Neural-network predictions

BaPt₂SbSn [No. 11], (103) facet; ML-r2SCAN meta-GGA; specific surface energy 0.7 J/m²
CaCsI₃ [No. 63], (010) facet; ML-r²SCAN+rVV10; specific surface energy 0.2 J/m²
AsBa₄Pd [No. 10], (111) facet; ML-r2SCAN meta-GGA; specific surface energy 0.3 J/m²
ordered W₀.₅Mo₀.₅Te₂ [No. 59], (100) facet; ML-r²SCAN+rVV10; specific surface energy 0.2 J/m²
Pt2Sn5 [R-3m], (10-14) surface; ML-r2SCAN meta-GGA; specific surface energy 0.5 J/m²
NdScB2N4 [R32], (01-15) surface; ML-r2SCAN meta-GGA; specific surface energy 1.5 J/m²
Ba₇Ge [No. 164], (0001) facet; ML-r²SCAN+rVV10; specific surface energy 0.3 J/m²
AlKO₈Se₂ [No. 147], (0001) facet; ML-r2SCAN meta-GGA; specific surface energy 0.3 J/m²